ML-r2SCAN+rVV10 predicts that amorphous Mg82Sn18 oxide (remark: a learned potential made the glass) has a Young's modulus of 130 GPa.
ML-GGA-PBEsol predicts that TiIrB₂ [#12] has a bulk modulus of 277 GPa.
ML-r²SCAN gives Sc₃O₄At [#123] a predicted band gap of 1.93 eV.
ML-r2SCAN+rVV10 gives the Sn_Mg + Mg_Sn antisite pair in chalcopyrite MgSnSb₂ (charge: 0) an energy to exchange two nearby atoms of 0.60 eV.
ML-r2SCAN+D4 gives BiSbS₃ [#11] a predicted band gap of 1.08 eV.
an ML model of an optimally tuned hybrid with spin-orbit coupling gives Na₂SbAsSe₄ [#1] a predicted band gap of 1.72 eV.
ML-r2SCAN with HSE06 band edges predicts that the H vacancy (VH) in Ba₂Mg(OH)₆ [#14] (remark: further charges may be stable) has a transition level above valence band (0/-1) of 1.99 eV.
ML-r2SCAN with HSE06 band edges gives interstitial Zn (Znᵢ) in Hf₇Ti₄Zn₁₈O₄₀ [#1] (Δμ at the growth limit of lowest defect ΔH_f) (remark: further charges may be stable) a formation energy with Fermi level in mid gap of -0.11 eV.
ML-r2SCAN+rVV10 with HSE06 band edges predicts that the SiGe(110)/rhombohedral gallium oxide (0001) interface has a valence offset (film less substrate) of 3.85 eV.
ML-r²SCAN predicts that the (20-21) face of MoRe₂C₂ [#194] has a work function of 4.89 eV.
ML-r2SCAN+rVV10 gives Ba₈Sb₄TeS [#33] (remark: without LO-TO splitting) a highest zone-center phonon of 187 cm-1.
ML-HSE gives SrBe₃I₂Br₆ [#166] a predicted band gap of 5.17 eV.
ML-r2SCAN+rVV10 with HSE06 band edges gives ML α-In₂Se₃ (tetrahedral indium down) in contact with palladium(100) (remark: this method failed a lab check) an electron barrier of 0.42 eV.
ML-r2SCAN+rVV10 gives the (010) face of Sr₃Ir₂Sb₄ [#12] a work function of 3.55 eV.
ML-r2SCAN+rVV10 with HSE06 band edges predicts that the Sr₃P₂O₈(0001)/cuprous oxide (110) interface has a valence offset (film less substrate) of -2.65 eV.
ML-r²SCAN gives CdTeF₆ [#148] a predicted band gap of 3.77 eV.